Machine-learning estimates, not calculations

Within surrogate r2SCAN+rVV10, a film of orthorhombic BaSi₂O₅ (100) on rhombohedral Sr₂NI (101̄4) is found to have a work of separation of 0.7 J/m².
Within surrogate r2SCAN+rVV10, a film of rhombohedral Ti₈C₅ (0001) on rock-salt TbTe (100) is found to have a work of separation of 2.11 J/m².
a film of tetragonal CdZnTe₂ (001) [zincblende (100)] on orthorhombic Ba₂PdF₆ (100) was studied in surrogate r2SCAN+rVV10, where its work of separation equals 0.89 J/m².
Within surrogate r2SCAN+rVV10, a film of B2 ErMg (111) on tetragonal CuAu (110) is found to have a work of separation of 3.09 J/m².